Estimates, from a fitted model

IIRC the ML-estimated electron affinity EA of Rb0.02Na0.98Br is around 1.40 electron volts.